Estimated by a model fitted to DFT

surrogate r2SCAN+rVV10 predicts that the Fe (100) (Im-3m)/NiFe2O4 (100) (Imma) [spinel (110)] interface (remark: this method failed a lab check: work of separation) has an ideal work of separation (W_sep) of 1.8 J/m^2.
surrogate r2SCAN+rVV10 predicts that the W (110) (Pm-3n)/PrH2 (110) (Fm-3m) interface has an ideal work of separation (W_sep) of 2.8 J/m^2.